Surrogate-model predictions for known or invented materials

formula	space group	theory	remark	result
C2/m Ni3Sn4(100)/Pnna SnWO4(010) stack, coincidence cell 2	-	ML-r2SCAN+rVV10	this method failed a lab check	work of separation per unit area 1.21 J m⁻²
N2 Na1 O2 Sc2 Zr1	R-3m, #166	ML-r2SCAN meta-GGA	-	formation energy -2.58 eV per atom